Crystal  Symmetry  Functional  Result
SrAl4Te7  Pmn21  ML-r2SCAN+SOC  magnitude of the valence-band spin splitting 3.11 meV
Zr3SnC2 MAX phase  -  ML-r²SCAN  R(650 nm) 51.7 %
intermetallic Ta2MoNi  No. 10  ML-r²SCAN  absorptive part of the interband relative permittivity at 1.5 eV 35.4
Ag2In2S3Se  No. 5  ML-r2SCAN+rVV10  estimated V(∂Eg^dir/∂V) -1.18 eV
Mo11Si5 (molybdenum silicide)  No. 185  ML-r²SCAN  bulk modulus under hydrostatic loading 254 GPa
intermetallic Be3ZnBi2Pd  No. 42  ML-r²SCAN  absorptive part of the interband relative permittivity at 1.25 eV 32.3
YZn6Cu2Si2 (yttrium zinc copper silicide)  No. 63  ML-r²SCAN  absorptive part of the interband relative permittivity at 1 eV 36.3
Sr2Ga2SiO7  No. 4  ML-HSE06  sub-gap reflectivity R 0.0676
SiH2Cl2  No. 12  ML-r2SCAN shifted to the HSE06 gap+SOC  linear absorption coefficient (direct transitions, 589 nm) 0.0 per μm
Ta2Ti4Ga3C3  C2/c  ML-r²SCAN  root-mean-square Fermi velocity 3.84 ×10⁵ m/s
Sr2RhZrO6 (strontium rhodium zirconium oxide)  No. 13  ML-r²SCAN  luminous transmittance of a 10 nm thick film 80.4 %
K9Ga4O21  P1  ML-r²SCAN  E_coh 3.65 eV/atom
intermetallic MnPd4Au3  No. 139  ML-r²SCAN  real part of the dielectric function at 633 nm -6.4
ScFe2Si2O7F3  No. 123  ML-r²SCAN  estimated V(∂Eg^dir/∂V) -1.50 eV
intermetallic Cu3Ga  No. 225  ML-r²SCAN  degree of transport spin polarisation 25 %
Cs2ScAuSe4O16  No. 2  ML-r²SCAN  longitudinal speed of sound 3.07 km/s